Machine-learning estimates, not calculations

| formula | method | remark | interface separation energy [J m-2] |
|---|---|---|---|
| Fm-3m LaSb(100) on Pnnm RuSb2(101) | ML-estimated r2SCAN+rVV10 | this method failed a lab check: work of separation | 1.6 |
| hexagonal Mg(10-10)/FeB-type TiB(101) | ML-estimated r2SCAN+rVV10 | - | 2.47 |
| orthorhombic PdSi(101)/C49 ZrSi2(010) | ML-estimated r2SCAN+rVV10 | - | 2.88 |
| CsCl-type YAg(110)/cubic FeNi3(111) | ML-estimated r2SCAN+rVV10 | - | 3.38 |
| cubic CsCl(100)/cubic SrO(100) | ML-estimated r2SCAN+rVV10 | - | 0.3 |
| face-centered cubic Pt(100)/rhombohedral Pt2Te3(0001) | ML-estimated r2SCAN+rVV10 | - | 2.16 |
| orthorhombic Rb2PtS2(011)/hexagonal GaN(10-10) | ML-estimated r2SCAN+rVV10 | - | 0.56 |
| zircon GdVO4(110)/orthorhombic MgSiN2(100) | ML-estimated r2SCAN+rVV10 | - | 1.46 |
| Pm-3m VIr3(100) on R-3m Sb2Te2Se(0001) | ML-estimated r2SCAN+rVV10 | this method failed a lab check: work of separation | 2.14 |
| monoclinic Ba2ZnO3(010)/rhombohedral LiRhO2(10-14) | ML-estimated r2SCAN+rVV10 | - | 0.77 |
| orthorhombic SiSe2(010)/cubic CuI(110) | ML-estimated r2SCAN+rVV10 | - | 0.16 |
| hexagonal Zr5Al3C(10-10)/CsCl-type HoRh(110) | ML-estimated r2SCAN+rVV10 | - | 3.06 |